formula & method & remark & unrelaxed interfacial separation energy per unit area [J/m^2] \\
\hline
La3Ir on amorphous HfO2 & ML-r²SCAN & a learned potential made the glass & 2.89 \\
W₃Sr gate electrode on a-HfO₂ & ML-r²SCAN & a learned potential made the glass & 2.35 \\
largely disordered IrSc gate electrode on a-ZrO₂, with 4.5 interfacial O atoms per nm² & ML-r²SCAN & a learned potential made the glass & 4.67 \\
AgCu gate electrode on a-ZrO₂ & ML-r²SCAN & a learned potential made the glass & 0.70 \\